Estimated by a model fitted to DFT

ML-HSE gives a strontium–hydrogen defect pair (Sr$_{\mathrm{Si}}$–H$_{\mathrm{i}}$) in β-Si$_{3}$N$_{4}$ in P6$_{3}$/m a pairing energy (positive if bound) for Sr$_{\mathrm{Si}}$ (q = -2) + H$_{\mathrm{i}}$ (q = -1) ⇌ (Sr$_{\mathrm{Si}}$-H$_{\mathrm{i}}$) (q = -3) of -0.66 eV.

ML-HSE predicts that an indium–palladium defect pair (In$_{\mathrm{Si}}$–Pd$_{\mathrm{Si}}$) in Si-I has a pairing energy (positive if bound) for neutral pair from neutral constituents of 1.21 eV.